Estimated by a model fitted to DFT

m-HfO2, nearest-neighbor pair of Ca at a Hf site and Ca on the Hf site / estimated HSE06 / binding energy at E_F = the conduction band's bottom -0.78 eV
4H-SiC, nearest-neighbour pair of the Ge-on-C substitution and one F atom in an interstitial position / ML-predicted HSE06 / defect-pair binding energy for Ge_C(0) + F_i(+1) → Ge_C–F_i(+1) 0.47 eV